Estimated by a model fitted to DFT

{"formula": "bcc V(100) on a rhombohedral Sb2Te2Se(0001) substrate", "xc": "ML-predicted r2SCAN+rVV10", "remark": "this method failed a lab check: work of separation", "ideal work of separation (W_sep) [J m-2]": 2.4}